A fitted model's guesses

ML-r²SCAN+rVV10 with HSE06 band edges gives the point defect As<sub>P</sub> in copper phosphide CuP<sub>10</sub> in P-1 (Δμ at the growth limit of lowest defect ΔH<sub>f</sub>) (remark: further charges may be stable) a formation energy ΔE<sub>f</sub> with the Fermi level at the center of the bandgap of 0.0 eV.